Estimates, from a fitted model

Columns: ML-estimated Youngs modulus [GPa]; ML-estimated temperature of fusion [K]; ML-estimated thermal conductivity [W/(m K)]; ML-estimated microhardness [HV]
Mg6Cl5: 47.3 890 17.2 131
P3Ta2: 248 1900 8.1 1050
ZrNb4P4C: 285 2400 18.1 850
K0.8Sr0.2Fe2As2: 66 1300 2.76 361
Hf0.8Ti0.2B2: 550 3400 92 2279
Ni0.94Co0.06Sb2O6: 244 1700 17.5 970
La0.21Ho2.79NbO7: 195 2300 0.92 895
HfZrTaC4Mo: 454 3200 17.1 2263
MnV2N (P63/mmc): 265 1900 21.0 930
Ta0.6Fe0.4C0.994: 396 2300 15.9 1825
Mo0.9557Zn0.0443 (P63/mmc): 296 2500 85 347
Zr9Tl2Sn3H18C12: 92 1100 4.17 471
Ti2AlC0.75N0.25 (P63/mmc): 276 2300 30.8 574
B2GeMo5: 361 2400 22.0 1622
Na3MgPCS7: 29.6 790 1.05 154
Nb(FeO)2: 196 1800 7.7 834
Sm3NbO7: 184 2300 0.97 813
Ag0.98Se0.02: 82 1200 238 123
TaI3: 28.6 940 1.21 143
La4Zn2As5: 95 1700 1.50 378
LaHo2TaO7: 203 2500 1.06 875
RbLu(WO4)2: 98 1500 2.71 483
Ti0.34V0.66C: 480 2900 28.9 3507
Ta0.33Al0.4365Ga0.0135Fe0.22: 265 1800 6.3 1201